Estimates for ideal, clean interfaces

{"compound": "YB6(111)/TiSi2(010) (Fddd)", "method": "estimated r2SCAN+rVV10", "interfacial work of separation [J/m²]": 2.3}
{"compound": "Pm-3m BaMoO3(100) on P-3m1 Ta2C(0001)", "method": "estimated r2SCAN+rVV10", "interfacial work of separation [J/m²]": 3.6}
{"compound": "Cu2S(101)/InS(100)", "method": "estimated r2SCAN+rVV10", "interfacial work of separation [J/m²]": 0.8}
{"compound": "PtCoO2(01-12)/CoAl(110)", "method": "estimated r2SCAN+rVV10", "interfacial work of separation [J/m²]": 3}
{"compound": "Nb3Ge(111)/NbAs(101)", "method": "estimated r2SCAN+rVV10", "interfacial work of separation [J/m²]": 3.3}
{"compound": "YPt3(110)/LiH(100)", "method": "estimated r2SCAN+rVV10", "remark": "this method failed a lab check: work of separation", "interfacial work of separation [J/m²]": 2.5}
{"compound": "CuSe2(001)/Bi(0001)", "method": "estimated r2SCAN+rVV10", "interfacial work of separation [J/m²]": 0.5}
{"compound": "LaPd3(110)/CuInSe2(101)", "method": "estimated r2SCAN+rVV10", "remark": "this method failed a lab check: work of separation", "interfacial work of separation [J/m²]": 1.9}
{"compound": "W2C(101)/Zr3AlN(001)", "method": "estimated r2SCAN+rVV10", "interfacial work of separation [J/m²]": 4.5}
{"compound": "Fm-3m Pd(100) on Pm-3m PrCd(111)", "method": "estimated r2SCAN+rVV10", "interfacial work of separation [J/m²]": 3.8}
{"compound": "Fm-3m HoTe(100) on I41/amd WB(001)", "method": "estimated r2SCAN+rVV10", "interfacial work of separation [J/m²]": 2.1}
{"compound": "Al(111)/MoN-terminated MoN(11−20) stack", "method": "estimated r2SCAN+rVV10", "remark": "this method has passed no lab check, and failed one on pairs that react", "interfacial work of separation [J/m²]": 3.2}
{"compound": "La(111)/layered boron nitride-type BN(0001) stack", "method": "estimated r2SCAN+rVV10", "remark": "this method failed its lab check", "interfacial work of separation [J/m²]": 0.3}
{"compound": "Mo5Si3(110)/TbHg(100)", "method": "estimated r2SCAN+rVV10", "interfacial work of separation [J/m²]": 3.3}
{"compound": "I-42m Cu2HgSiTe4(001) on R-3m NaYS2(10-14)", "method": "estimated r2SCAN+rVV10", "interfacial work of separation [J/m²]": 0.4}
{"compound": "Nb2Se(100)/MgAu(110)", "method": "estimated r2SCAN+rVV10", "interfacial work of separation [J/m²]": 1.6}
{"compound": "Ba(110)/NiGe(111) stack", "method": "estimated r2SCAN+rVV10", "remark": "this method has passed no lab check, and failed one on pairs that react", "interfacial work of separation [J/m²]": 2}
{"compound": "Pm-3m NdHg(110) on Pm-3m HfIr3(100)", "method": "estimated r2SCAN+rVV10", "interfacial work of separation [J/m²]": 3.7}
{"compound": "P21212 Pd7Se4(110) on P63/mmc K3Bi(10-10)", "method": "estimated r2SCAN+rVV10", "remark": "this method failed a lab check: work of separation", "interfacial work of separation [J/m²]": 1.1}
{"compound": "Fm-3m Al(100) on I41/a CaZnF4(001)", "method": "estimated r2SCAN+rVV10", "remark": "this method failed a lab check: work of separation", "interfacial work of separation [J/m²]": 0.8}
{"compound": "AuSn4(001)/PtSn(10-10)", "method": "estimated r2SCAN+rVV10", "interfacial work of separation [J/m²]": 1.5}
{"compound": "CsHgF3(100)/MgTe(10-10)", "method": "estimated r2SCAN+rVV10", "interfacial work of separation [J/m²]": 1.5}
{"compound": "TaB(111)/cubic CuI(110)", "method": "estimated r2SCAN+rVV10", "remark": "this method failed a lab check: work of separation", "interfacial work of separation [J/m²]": 1.5}
{"compound": "Ba2ZrS4(001)/RuSb2(010)", "method": "estimated r2SCAN+rVV10", "interfacial work of separation [J/m²]": 0.5}